{"compound": "F-43m CdSe(110) on R-3m AgInO2(11-20)", "method": "ML-r²SCAN+rVV10 with HSE06 band edges", "valence band offset Ev(film) − Ev(substrate) [eV]": 0.42}
{"compound": "Pr4GdN3", "space_group": "Pmm2", "method": "ML-r²SCAN", "compression modulus [GPa]": 76}
{"compound": "NiAl(110) (Pm-3m)/Mg3P2(110) (Ia-3)", "method": "ML-r²SCAN+rVV10 with HSE06 band edges", "remark": "this method failed a lab check", "electron Schottky barrier [eV]": 0.35}
{"compound": "Ag(111) deposited on fluorite-structured CeO2(111)", "method": "ML-r²SCAN+rVV10 with HSE06 band edges", "electron Schottky barrier [eV]": 0.84}
{"compound": "(11-20) Ni3TiO5 surface", "space_group": "P-3", "method": "ML-r²SCAN+U", "γ_surf [J/m^2]": 1.48}
{"compound": "(0001) Si2Ni2TePd surface", "space_group": "P6_3/mmc", "method": "ML-r²SCAN", "workfunction [eV]": 4.60}
{"compound": "a-Ge0.39As0.21Te0.17Se0.23", "method": "ML-r²SCAN+D3", "remark": "a learned potential made the glass", "form. energy [eV/atom]": 0.01}
{"compound": "HgRa4S5", "space_group": "R3m", "method": "ML-r²SCAN", "mean κ_lat at room temperature with no phonon–isotope scattering (r2SCAN phonon BTE) [W/(m·K)]": 1.33}
{"compound": "(111) Ba2InAs surface", "space_group": "P2_1/c", "method": "ML-r²SCAN", "workfunction [eV]": 2.48}
{"compound": "(001) SrSn surface", "space_group": "Cmcm", "method": "ML-r²SCAN", "workfunction [eV]": 3.29}
{"compound": "Zn2Fe(AsO4)2·4H2O", "space_group": "P21/c", "method": "ML-r²SCAN+U", "enthalpy of formation [eV/atom]": -1.37}
{"compound": "ZrNi deposited on ZnO(0001)", "method": "ML-r²SCAN", "areal energy density of the interface [J/m^2]": -4.37}
{"compound": "amorphous Si58Ti17Y14Zr11 oxide", "method": "ML-r²SCAN+rVV10", "remark": "a learned potential made the glass", "energy of formation from the elements [eV/atom]": -3.22}
{"compound": "(11-20) Sr5TmTi3ReO14 surface", "space_group": "P3m1", "method": "ML-r²SCAN", "γ_surf [J/m^2]": 1.31}
{"compound": "(01-12) PtTe surface", "space_group": "R-3m", "method": "an ML model of the study of adsorption in HSE06 (starting from r²SCAN+rVV10's structures)", "energy of oxygen adsorption with the Heyd–Scuseria–Ernzerhof (HSE06) functional [eV]": 1.99}
{"compound": "Ba3Ra3SrNi9Sb8O36", "space_group": "P-1", "method": "ML-r²SCAN", "electron effective mass [m₀]": 0.40}
{"compound": "Sn3Ge6Te16As2Pb4", "space_group": "P-1", "method": "ML-r²SCAN+rVV10", "electron effective mass [m₀]": 0.42}
{"compound": "LiMn2O3", "space_group": "P-1", "method": "ML-HSE06", "enthalpy of formation [eV/atom]": -2.02}
{"compound": "ordered Ba0.5Sr0.5F2", "space_group": "C2", "system": "interstitial hydrogen atom (H_i)", "method": "ML-HSE06", "remark": "further charges may be stable", "(1+/0) donor level above the valence band [eV]": 5.78}
{"compound": "Ga(010) deposited on rutile-structured SnO2(101)", "method": "ML-r²SCAN+rVV10 with HSE06 band edges", "electron Schottky barrier [eV]": -0.28}
{"compound": "NaPr2OsO6", "space_group": "P2_1/c", "method": "ML-r²SCAN", "compression modulus [GPa]": 123}
{"compound": "CoGa(110) (Pm-3m)/Nd2O2Se(0001) (P-3m1)", "method": "ML-r²SCAN+rVV10 with HSE06 band edges", "remark": "this method failed a lab check; 4f levels left out", "electron Schottky barrier [eV]": 1.52}
{"compound": "amorphous Co0.71Nb0.06Al0.03B0.2 alloy", "method": "ML-r²SCAN", "remark": "a learned potential made the glass; the modulus is about 15% above a fully relaxed glass's", "Young's modulus (Y) [GPa]": 182}
{"compound": "Fm-3m DyH2(111) on F-43m BeSe(110)", "method": "ML-r²SCAN+rVV10", "remark": "this method failed a lab check", "work of separation [J/m^2]": 0.99}
{"compound": "antimony(III) chloride", "space_group": "P2/m", "method": "ML-HSE06", "high-frequency relative permittivity": 3.66}
{"compound": "Fe deposited on AlN(0001)", "method": "ML-r²SCAN with HSE06 band edges", "remark": "this method failed a lab check", "electron Schottky barrier [eV]": 2.78}
{"compound": "(210) cubic antiperovskite trisodium oxybromide surface", "system": "from the bulk band edges", "method": "ML-HSE06", "E_vac − E_VBM [eV]": 5.00}
{"compound": "InGaSb (12.5% In)/GaAsSb (81.25% Sb) heterojunction on GaSb(110)", "method": "ML-HSE06 + SOC", "remark": "this method failed a lab check", "conduction band offset Ec(second layer) − Ec(first layer) [eV]": -0.26}
{"compound": "P4/mbm YB4(100) on F-43m ScAuSn(100)", "method": "ML-r²SCAN+rVV10 with HSE06 band edges", "remark": "this method failed a lab check", "electron Schottky barrier [eV]": 0.29}
{"compound": "Cs2Li2TiS4", "space_group": "P42/mcm", "method": "ML-r²SCAN+rVV10", "shear modulus [GPa]": 14.8}
{"compound": "BaIn2Al2", "space_group": "I4/mmm", "method": "ML-r²SCAN", "estimated bandgap [eV]": 0.00}
{"compound": "Cu2Be2GeO5", "space_group": "P1", "system": "temperature: 300 K", "method": "ML-r²SCAN", "monoisotopic lattice thermal conductivity [W/(m·K)]": 7.0}